Estimated by a model fitted to DFT

At the estimated HSE06 level, a complex of substitutional Ga on the As sublattice and a P_Ga substitution in zinc-blende GaAs shows a binding energy of the pair in charge state 0 of 2.16 eV.
At the ML-predicted HSE06 level, a complex of Sn on the La site and a Zn atom occupying a La site in rhombohedral LaAlO3 shows a complex binding energy with E_F at the valence band's top of 0.3 eV.
According to estimated HSE06, Lu on Si's site next to Mn on Si's site in beta-Si3N4 has a binding energy (positive if they attract) (Lu_Si(-1) + Mn_Si(0) → Lu_Si–Mn_Si(-1)) of 0.27 eV.
At the surrogate HSE06 level, the In_Zr-F_i complex in Hf0.5Zr0.5O2 in hafnia's polar orthorhombic form, with Hf and Zr in alternate (001) planes shows a pair binding energy (In_Zr(0) + F_i(0) → In_Zr–F_i(0)) of 1.16 eV.
At the estimated HSE06 level, a complex of the Al-on-Zr substitution and a single Mn interstitial at nearest-neighbour separation in monoclinic ZrO2 in P21/c shows a binding energy (positive if they attract) (Fermi level at the host's own trapped hole's level) of 0.99 eV.
According to estimated HSE06, a complex of an interstitial Ni atom and interstitial Mn at nearest-neighbour separation in wurtzite AlN has an energy lowering upon pairing, Mn_i(+1) + Ni_i(0) → Mn_i–Ni_i(+1) of 0.67 eV.
According to ML-HSE06, beryllium replacing a silicon atom next to substitutional tin on the carbon sublattice in 4H-SiC in P63mc has a binding energy (positive if they attract) (Be_Si(0) + Sn_C(+2) + h⁺ → Be_Si–Sn_C(+3)) of 3.54 eV.
According to ML-HSE06, the 1NN complex of one Se atom in place of a host N atom with Li at a site normally held by Ga in wurtzite GaN in P63mc has a neutral complex dissociation energy of 4.04 eV.
At the estimated HSE06 level, interstitial Cl next to interstitial H in diamond cubic Si in Fd-3m shows a defect-pair binding energy for Cl_i(+1) + H_i(-1) → Cl_i–H_i(0) of 1.72 eV.
According to ML-estimated HSE06, Te on O's site next to interstitial C in monoclinic HfO2 has a binding energy at E_F = mid-gap of 1.14 eV.
According to ML-HSE06, the Ta_In-C_i pair in bixbyite In2O3 has a pair binding energy (Ta_In(+2) + C_i(0) + e⁻ → Ta_In–C_i(+1)) of 0.88 eV.
According to ML-HSE06, interstitial Be next to a Co_i interstitial in CaF2 in Fm-3m has a binding energy (positive if they attract) (Be_i(+2) + Co_i(+1) → Be_i–Co_i(+3)) of -0.6 eV.
At the estimated HSE06 level, P on O's site next to interstitial Ga in β-Ga2O3 shows a binding energy (positive if they attract) (Fermi level at mid-gap) of 1.05 eV.
According to ML-estimated HSE06, the Al-on-B substitution and an interstitial B atom side by side in zinc-blende BAs has a binding energy (positive if they attract) (Al_B(0) + B_i(+1) → Al_B–B_i(+1)) of 0.28 eV.
According to ML-HSE06, a Na_B substitution beside a Ge atom occupying a B site in bulk hexagonal BN has a complex binding energy for total charge 0 of 1.65 eV.
At the estimated HSE06 level, a nearest-neighbor pair of tungsten replacing a germanium atom and magnesium substituting for germanium in alpha-quartz GeO2 in P3121 shows a binding energy (positive if they attract) (Fermi level at the conduction band's bottom) of 0.49 eV.